{"compound": "O₄SnTe₂", "space_group": "P4₂/mbc", "system": "for T = 300 K", "method": "ML-r2SCAN", "frequency below which heat is carried (90%) [cm-1]": 204}